Machine-learning estimates, not calculations

1. ZrO2, interstitial Co atoms, q = +2, tetragonal: estimated HSE06 long-range migration barrier 2.17 eV
2. cubic BN, nearest-neighbour configuration of one As atom in place of a host N atom and Y occupying one B site: estimated HSE06 equilibrium binding energy at the conduction band's bottom -0.42 eV
3. rutile SnO2, Ba substituting for Sn as a nearest neighbour of one Sb atom in place of a host Sn atom: ML-HSE06 binding energy (positive if they attract) (between neutral defects) 2.52 eV
4. alpha-quartz GeO2 (P3121), complex of the As-on-O substitution and interstitial Fe at nearest-neighbour separation: surrogate HSE06 (remark: shallow levels aren't counted) E(+4/+3) − E_VBM 0.38 eV
5. SiC (P63mc), As hopping via vacancies, 4H, on Si's site, paired with a vacancy of Si, charge 0: ML-r2SCAN long-range migration barrier 4.61 eV
6. monoclinic HfO2, nearest-neighbour pair of a single Na interstitial and an interstitial Hf atom: surrogate HSE06 (remark: shallow levels aren't counted) thermodynamic charge transition level (0/-1) from the valence band 5.27 eV
7. wurtzite GaN, iron atom occupying a gallium site next to a manganese atom occupying a gallium site: ML-estimated HSE06 (remark: shallow levels aren't counted) location of ε(0/-1) above the valence band edge 1.59 eV
8. anatase TiO2, Ga at a Ti site paired with Y on the Ti site: estimated HSE06 binding energy for Ga_Ti(-1) + Y_Ti(+1) → Ga_Ti–Y_Ti(0) 0.57 eV